Machine-learning estimates, not calculations

With ML-r²SCAN+rVV10, we obtain for P63mc CuI(10-10) on P63mc CdS(10-10) a separation work of 0.7 J/m^2.